Rough figures, taken from calculations and perturbed at random

| Crystal | Symmetry | System | Method | Remark | Result |
|---|---|---|---|---|---|
| 4H-SiC | P63mc | P at a site normally held by Si as a nearest neighbour of the P_Si substitutional defect | approximate HSE06 | - | binding energy for P_Si(+1) + P_Si(+1) + 2 e⁻ → P_Si–P_Si(0) 0.11 eV |
| cubic InP | F-43m | S-on-P substitution directly beside a vacancy left by a missing In atom | approximate HSE06 | S_P–v_In can rearrange into a lower defect; v_In can rearrange into a lower defect | equilibrium binding energy at mid-gap 1.11 eV |